Er4RbK3S8 in P-1, #2
functional: ML-r2SCAN+rVV10
average phonon frequency ⟨ω⟩: 169 cm-1

CoS in P63/mmc
functional: ML-r²SCAN
average phonon frequency ⟨ω⟩: 219 cm-1

Ag2GeS3 in Cmc2_1, #36
functional: ML-r²SCAN
average phonon frequency ⟨ω⟩: 178 cm-1

CaZrSnO5 in P-1
functional: ML-r²SCAN
average phonon frequency ⟨ω⟩: 347 cm-1

PdSO3 in C2/m, #12
functional: ML-r2SCAN+rVV10
average phonon frequency ⟨ω⟩: 438 cm-1

GaGeAsO6 in P-31c, #163
functional: ML-r²SCAN
average phonon frequency ⟨ω⟩: 446 cm-1

Au2ZnF12 in C2/c, #15
functional: ML-r²SCAN
average phonon frequency ⟨ω⟩: 300 cm-1

Cs2Pa3AgO9 in R-3
functional: ML-r²SCAN
average phonon frequency ⟨ω⟩: 249 cm-1

Ag4Pt7 in Imm2, #44
functional: ML-r²SCAN
average phonon frequency ⟨ω⟩: 116 cm-1

TaCa2SO6 in Cm, #8
functional: ML-r2SCAN+U
average phonon frequency ⟨ω⟩: 364 cm-1

ZnCaGe2O6 in C2/c, #15
functional: ML-r²SCAN
average phonon frequency ⟨ω⟩: 375 cm-1

ReCa2LiO6 in Fm-3m, #225
functional: ML-r²SCAN
average phonon frequency ⟨ω⟩: 349 cm-1

Ti4C2S in Cmcm, #63
functional: ML-r2SCAN+rVV10
average phonon frequency ⟨ω⟩: 356 cm-1

KCr3(SeO4)2(OH)6 in R-3m
functional: ML-r2SCAN+U
average phonon frequency ⟨ω⟩: 703 cm-1

Hf2Pd in P-62m
functional: ML-r²SCAN
average phonon frequency ⟨ω⟩: 111 cm-1

LiF2 in Pnnm, #58
functional: ML-r²SCAN
average phonon frequency ⟨ω⟩: 291 cm-1

Ag8GeS6 in Pna2_1, #33
functional: ML-r2SCAN+rVV10
average phonon frequency ⟨ω⟩: 149 cm-1

RuMgF6 in R-3, #148
functional: ML-r2SCAN+U
average phonon frequency ⟨ω⟩: 311 cm-1

RbCdNi2(BO3)2F in P-31c
functional: ML-r²SCAN
average phonon frequency ⟨ω⟩: 443 cm-1

ScCuOTe in P4/nmm, #129
functional: ML-r²SCAN
average phonon frequency ⟨ω⟩: 212 cm-1

Ba7InB6O18 in R-3, #148
functional: ML-r²SCAN
average phonon frequency ⟨ω⟩: 423 cm-1

W2NiNa2O8 in P-1, #2
functional: ML-r2SCAN+U
average phonon frequency ⟨ω⟩: 367 cm-1

AgK5P2 in P6_3/mmc, #194
functional: ML-r²SCAN
average phonon frequency ⟨ω⟩: 120 cm-1

WNiBa2O6 in I4/mmm, #139
functional: ML-r²SCAN
average phonon frequency ⟨ω⟩: 311 cm-1